double-layer InI2 was studied in ML-r2SCAN+rVV10 (remark: this method failed a lab check), where its work of adhesion (Wad) equals 0.179 J m-2. bilayer Fe2AsTe2 was studied in ML-r2SCAN+rVV10 (remark: this method failed a lab check), where its work of adhesion (Wad) equals 0.368 J m-2. Within ML-r2SCAN+rVV10, double-layer Al2Ge4O11 (remark: this method failed a lab check) is found to have a work of adhesion (Wad) of 0.335 J m-2. Within ML-r2SCAN+rVV10, double-layer MnCl2 (remark: this method failed a lab check) is found to have a work of adhesion (Wad) of 0.188 J m-2. Within ML-r2SCAN+rVV10, double-layer ZnPSe3 (remark: this method failed a lab check) is found to have a work of adhesion (Wad) of 0.260 J m-2. Within ML-r2SCAN+rVV10, double-layer PbBi2P4 (remark: this method failed a lab check) is found to have a work of adhesion (Wad) of 0.369 J m-2. Within ML-r2SCAN+rVV10, bilayer ScAgAs2Te6 (remark: this method failed a lab check) is found to have a work of adhesion (Wad) of 0.328 J m-2. Within ML-r2SCAN+rVV10, bilayer FeAsS3 (remark: this method failed a lab check) is found to have a work of adhesion (Wad) of 0.290 J m-2.